rock-salt NdTe was studied in ML-r²SCAN+rVV10 (remark: probably metallic, and in good metals electrons carry most of the heat), where its κ_min equals 0.409 W m-1 K-1.

Mg3Ti4Ga2 (C2/m, #12) was studied in ML-DFT-r2SCAN (remark: probably metallic, and in good metals electrons carry most of the heat), where its κ_min equals 0.96 W m-1 K-1.

C6H6AgLiSi4 (P21/c, #14) was studied in ML-r²SCAN+rVV10, where its κ_min equals 1.29 W m-1 K-1.

Within ML-DFT-r2SCAN, Y6As3PTe2 (C2/m, #12) (remark: probably metallic, and in good metals electrons carry most of the heat) is found to have a κ_min of 0.715 W m-1 K-1.

Zr4VSiRh2 (P4/mmm) was studied in ML-DFT-r2SCAN (remark: probably metallic, and in good metals electrons carry most of the heat), where its κ_min equals 0.84 W m-1 K-1.

Within ML-DFT-r2SCAN, ordered Ba1.5Ca0.5Au3Sn2 (R-3m, #166) (remark: probably metallic, and in good metals electrons carry most of the heat) is found to have a κ_min of 0.336 W m-1 K-1.

Within ML-DFT-r2SCAN, Rh2ZnTe (Cmcm, #63) (remark: probably metallic, and in good metals electrons carry most of the heat) is found to have a κ_min of 0.704 W m-1 K-1.

Within ML-DFT-r2SCAN, Ag2CoBa3 (P63/mmc, #194) (remark: probably metallic, and in good metals electrons carry most of the heat) is found to have a κ_min of 0.260 W m-1 K-1.

Within ML-DFT-r2SCAN, Zr7NbZn6Ag36Ir7 (P4/mmm, #123) (remark: probably metallic, and in good metals electrons carry most of the heat) is found to have a κ_min of 0.690 W m-1 K-1.

LaAg2Al2 (P4/nmm, #129) was studied in ML-DFT-r2SCAN (remark: probably metallic, and in good metals electrons carry most of the heat), where its κ_min equals 0.652 W m-1 K-1.

Within ML-r²SCAN+rVV10, CsReH2Br8 (C2/m) is found to have a κ_min of 0.251 W m-1 K-1.

Within ML-r²SCAN+U, MgMn4O4F6 (P1, #1) is found to have a κ_min of 1.30 W m-1 K-1.

Mg2ZrFe2NiGe4 (Pmm2, #25) was studied in ML-DFT-r2SCAN (remark: probably metallic, and in good metals electrons carry most of the heat), where its κ_min equals 1.02 W m-1 K-1.

Sc2Al5Ni5Ge4 (Pc) was studied in ML-DFT-r2SCAN (remark: probably metallic, and in good metals electrons carry most of the heat), where its κ_min equals 1.24 W m-1 K-1.

Y4Ga4Mo3N14 (Pmc21, #26) was studied in ML-DFT-r2SCAN, where its κ_min equals 1.33 W m-1 K-1.

Within ML-DFT-r2SCAN, Ca2Pt3MgGe4 (P-4m2, #115) (remark: probably metallic, and in good metals electrons carry most of the heat) is found to have a κ_min of 0.614 W m-1 K-1.

Within ML-DFT-r2SCAN, Zr2W3Si (P63/mmc, #194) (remark: probably metallic, and in good metals electrons carry most of the heat) is found to have a κ_min of 0.87 W m-1 K-1.

Zn3GeN (Cmcm, #63) was studied in ML-DFT-r2SCAN (remark: probably metallic, and in good metals electrons carry most of the heat), where its κ_min equals 0.89 W m-1 K-1.

Within ML-DFT-r2SCAN, V5NiIr4 (P4/mmm, #123) (remark: probably metallic, and in good metals electrons carry most of the heat) is found to have a κ_min of 1.15 W m-1 K-1.

Zr6VCu2Te10 (P4mm) was studied in ML-r²SCAN+rVV10 (remark: probably metallic, and in good metals electrons carry most of the heat), where its κ_min equals 0.589 W m-1 K-1.

Within ML-r²SCAN+U, Zr2Al5VO14 (Fm-3m, #225) is found to have a κ_min of 2.29 W m-1 K-1.

Pd7S (I4/mmm) was studied in ML-DFT-r2SCAN (remark: probably metallic, and in good metals electrons carry most of the heat), where its κ_min equals 0.714 W m-1 K-1.

Nd2MgPtO6 (P21/c, #14) was studied in ML-DFT-r2SCAN, where its κ_min equals 1.23 W m-1 K-1.

Within ML-DFT-r2SCAN, Fe2Co3Ni3Sn13 (C2/m, #12) (remark: probably metallic, and in good metals electrons carry most of the heat) is found to have a κ_min of 0.734 W m-1 K-1.

Mg7ZnGe2 (P1) was studied in ML-DFT-r2SCAN (remark: probably metallic, and in good metals electrons carry most of the heat), where its κ_min equals 0.832 W m-1 K-1.

NiGa2S4 (Imma, #74) was studied in ML-DFT-r2SCAN, where its κ_min equals 0.99 W m-1 K-1.

Within ML-r²SCAN+U, Sn2FeO2(BO3) (Pbam, #55) is found to have a κ_min of 0.92 W m-1 K-1.

MgNiCuSn (F-43m, #216) was studied in ML-DFT-r2SCAN (remark: probably metallic, and in good metals electrons carry most of the heat), where its κ_min equals 0.90 W m-1 K-1.

MoNb2As (P42/mmc) was studied in ML-DFT-r2SCAN (remark: probably metallic, and in good metals electrons carry most of the heat), where its κ_min equals 1.14 W m-1 K-1.

Ca6Mg5Ir (Cmmm) was studied in ML-DFT-r2SCAN (remark: probably metallic, and in good metals electrons carry most of the heat), where its κ_min equals 0.537 W m-1 K-1.

HfGa2In (P4/mmm, #123) was studied in ML-DFT-r2SCAN (remark: probably metallic, and in good metals electrons carry most of the heat), where its κ_min equals 0.573 W m-1 K-1.

Within ML-DFT-r2SCAN, Sc2Co5C4 (C2/m, #12) (remark: probably metallic, and in good metals electrons carry most of the heat) is found to have a κ_min of 1.72 W m-1 K-1.